A fitted model's guesses for materials that may not exist (not simulated directly)

We ran ML-r²SCAN on a (010)-oriented surface of orthorhombic erbium lutetium iron germanide (Er3Lu5Fe2Ge6) (space group Cmcm, no. 63) and found that its surface energy is 1.18 J/m².
We ran ML-r²SCAN on a (001)-oriented surface of triclinic intermetallic Pd2Cu13 (space group P-1, no. 2) and found that its surface energy is 1.57 J/m².